Machine-learning estimates for real and hypothetical materials:

| Formula | Theory | Remark | Elastic modulus (E) [GPa] |
|---|---|---|---|
| amorphous Si52Y34B14 oxide | ML-r2SCAN+rVV10 | a learned potential made the glass | 78 |
| glassy barium-selenium-sulfur (53 at.% Ba, 29 at.% Se and 18 at.% S) | ML-r2SCAN+rVV10 | a learned potential made the glass | 30 |
| glassy SiN0.852 (mass density 2.465 g cm⁻³) | ML-r2SCAN+rVV10 | a learned potential made the glass | 171 |
| amorphous B52Ti48 oxide | ML-r2SCAN+rVV10 | a learned potential made the glass | 72 |
| glassy Zr-Ti-Ba-O (cation ratio Zr:Ti:Ba = 58:31:11) | ML-r2SCAN+rVV10 | a learned potential made the glass | 114 |
| glassy In-Nb-Zr-O (cation ratio In:Nb:Zr = 58:36:6) | ML-r2SCAN+rVV10 | a learned potential made the glass | 97 |
| glassy Si24.5Al12B5O26.3N32.2 | ML-r2SCAN+rVV10 | a learned potential made the glass | 171 |
| amorphous Hf39Mo27Pb20Si14 oxide | ML-r2SCAN+rVV10 | a learned potential made the glass | 63 |